Estimates for ideal, clean interfaces

Q: What does ML-estimated r2SCAN+rVV10 give for CoGa(110) [Pm-3m] on SrGa4O7(001) [C2/c] (remark: this method failed a lab check: work of separation)?
A: The work of interfacial separation is 1.38 J/m^2.

Task: estimate the ML-estimated r2SCAN+rVV10 result for ZnWO4(111) [P2/c] on ThSiO4(110) [I41/amd].
Answer: work of interfacial separation 0.72 J/m^2

Task: estimate the ML-estimated r2SCAN+rVV10 result for Rh2S3(100) [Pbcn] on NiO(100) [Fm-3m].
Answer: work of interfacial separation 0.98 J/m^2

Q: What does ML-estimated r2SCAN+rVV10 give for Fm-3m Ac(111) on Fm-3m NaBr(110) (remark: this method failed a lab check: work of separation)?
A: The work of interfacial separation is 0.49 J/m^2.

Task: estimate the ML-estimated r2SCAN+rVV10 result for P63/mmc TlInS2(0001) on C2221 Y3TaO7(110).
Answer: work of interfacial separation 0.38 J/m^2

Task: estimate the ML-estimated r2SCAN+rVV10 result for WC(11-20) [P-6m2] on NbGa3(001) [I4/mmm].
Answer: work of interfacial separation 3.75 J/m^2

Task: estimate the ML-estimated r2SCAN+rVV10 result for SrF2(111) [Fm-3m] on RbSmS2(0001) [R-3m].
Answer: work of interfacial separation 0.15 J/m^2

Task: estimate the ML-estimated r2SCAN+rVV10 result for FeNi3(100) [Pm-3m] on LaOCl(001) [P4/nmm] (remark: this method failed a lab check: work of separation).
Answer: work of interfacial separation 0.82 J/m^2

Task: estimate the ML-estimated r2SCAN+rVV10 result for MgB2(10−11) (aluminium diboride type) with a Ru(0001) overlayer (remark: this method has passed no lab check, and failed one on pairs that react).
Answer: work of separation (WoS) 4.01 J/m^2

Task: estimate the ML-estimated r2SCAN+rVV10 result for Ag(110) [Fm-3m] on CuS2(110) [Pa-3].
Answer: work of interfacial separation 1.41 J/m^2

Q: What does ML-estimated r2SCAN+rVV10 give for P6/mmm SrAg5(11-21) on P63mc ZnO(10-10) (remark: this method failed a lab check: work of separation)?
A: The work of interfacial separation is 1.48 J/m^2.

Q: What does ML-estimated r2SCAN+rVV10 give for Pd2Si(10-10) [P-62m] on Co(111) [Fm-3m]?
A: The work of interfacial separation is 3.4 J/m^2.